Neural-network predictions for possibly hypothetical materials (not calculations)

According to ML-GGA-PBEsol, trigonal BaGe9Zn2 [P-31m, No. 162] has a G-modulus of 39.7 GPa.
At the ML-HSE level, orthorhombic CuZn2BeO4 [Pmn21, No. 31] shows an estimated band-gap energy of 2.77 eV.
At the ML-r²SCAN+rVV10 level, rhombohedral InCu3Ru2O10 [R-3m, No. 166] shows a formation enthalpy of -0.99 eV atom⁻¹.
At the ML-r²SCAN level, hexagonal Ra2B2O5 [P-62m, No. 189] shows a formation enthalpy of -2.87 eV atom⁻¹.
According to ML-r²SCAN+rVV10, monoclinic SrBi2O4 [C2/m, No. 12] has a direction-averaged phonon thermal conductivity of the isotopically pure crystal at room temperature from the Boltzmann transport equation with r2SCAN of 3.15 W/m-K.
At the ML-r²SCAN level, orthorhombic HoY7O12 [I212121, No. 24] (remark: without LO-TO splitting) shows a highest phonon wavenumber at q = 0 (without LO–TO splitting) of 593 cm^-1.
According to ML-r²SCAN, SrIn7Co9Cu2S26 [P21/m] has an effective mass (holes) of 3.14 m_0.
According to ML-r²SCAN+rVV10 with HSE06 band edges, Fm-3m SrF2(111) on Pnma Bi2Te3(100), fit 2 has a valence band offset ΔEv (positive if lower in Bi2Te3) of -4.40 eV.
According to ML-r²SCAN, orthorhombic La6Ga5Al [Immm, No. 71] has a formation enthalpy of -0.57 eV atom⁻¹.
According to ML-r²SCAN, an AuGa contact on AlGaN2 (000-1) has an energy per unit interface area of 1.58 J m⁻².
At the ML-r²SCAN level, orthorhombic Hf3Pd2Si3 [Cmcm, No. 63] shows a resistivity ρ at 300 K of 56 micro-ohm cm.
According to ML-r²SCAN+U, tetragonal Ba2CuPuO6 [I4/m, No. 87] has an electron effective mass m* of 7.9 m_0.
At the ML-r²SCAN level, a neutral vanadium vacancy in orthorhombic calcium orthovanadate (Ca3V2O8) [Cmce, No. 64] (V-rich) shows an E_f of 13.12 eV.
According to ML-HSE06 with spin–orbit coupling, the Si0.71875Ge0.28125/Hg0.5Zn0.5S heterojunction, coherently strained to (110)-oriented Ge (remark: this method failed a lab check) has a valence band offset ΔEv (positive if lower in Hg0.5Zn0.5S) of 1.05 eV.
According to ML-r²SCAN, the (11-20) surface of Hf2TeSe [P-6m2] has an electron work function of 3.55 eV.
According to ML-r²SCAN+rVV10, P21/c LaTaO4 (001) deposited on Fm-3m TbN (100) (remark: this method failed a lab check) has a work of separation W_sep of 1.25 J m⁻².